# Predictions of a model fitted to DFT for known or invented materials

Cs6Ca3Fe9CoS4O28 [R3m]
functional: ML-r2SCAN+U and HSE06
total infrared intensity: 24220 km/mol

Zr3ScP7Au7N19 [P-1]
functional: ML-r2SCAN meta-GGA
total infrared intensity: 37341 km/mol

TlSc(SO4)2 [P-3m1]
functional: ML-r2SCAN meta-GGA
total infrared intensity: 10986 km/mol

Sc2FeSbO7 [Imma]
functional: ML-r2SCAN+U and HSE06
total infrared intensity: 11092 km/mol